Machine-learning estimates, not calculations

## Pnma IrSi(010) on P63/mmc AgAlO2(10-10)
ML-r²SCAN+rVV10 results
remark: this method failed a lab check: work of separation
work of separation per unit area: 2.6 J/m²

## trigonal TiSe2(0001)/cubic Cr3Si(111)
ML-r²SCAN+rVV10 results
work of separation per unit area: 2.4 J/m²

## tetragonal WSi2(110)/hexagonal MoSe2(0001)
ML-r²SCAN+rVV10 results
remark: this method failed a lab check: work of separation
work of separation per unit area: 0.7 J/m²

## cubic ScSb(100)/orthorhombic K2PtS2(011)
ML-r²SCAN+rVV10 results
remark: this method failed a lab check: work of separation
work of separation per unit area: 0.3 J/m²

## Ca(001) in contact with Sn-terminated SrSnO3(010)
ML-r²SCAN+rVV10 results
remark: this method failed a lab check: a work of adhesion's change between two substrates
interface separation energy: 3.3 J/m²

## hexagonal PtSb(10-10)/hexagonal MoC(10-10)
ML-r²SCAN+rVV10 results
work of separation per unit area: 1.9 J/m²

## cubic ZrMo2(111)/rhombohedral Al2O3(01-12)
ML-r²SCAN+rVV10 results
remark: this method failed a lab check: work of separation
work of separation per unit area: 2.2 J/m²

## hexagonal ZnO(10-10)/orthorhombic BaCO3(001)
ML-r²SCAN+rVV10 results
work of separation per unit area: 1.1 J/m²

## cubic YAg(110)/cubic TaC(100)
ML-r²SCAN+rVV10 results
work of separation per unit area: 2.2 J/m²

## cubic Ta(110)/tetragonal Hf3Ge(100)
ML-r²SCAN+rVV10 results
work of separation per unit area: 3.9 J/m²

## trigonal SrZn2P2(10-11)/tetragonal BiOCl(001)
ML-r²SCAN+rVV10 results
work of separation per unit area: 0.5 J/m²

## hexagonal RhTe(10-11)/hexagonal MoTe2(0001)
ML-r²SCAN+rVV10 results
remark: this method failed a lab check: work of separation
work of separation per unit area: 0.4 J/m²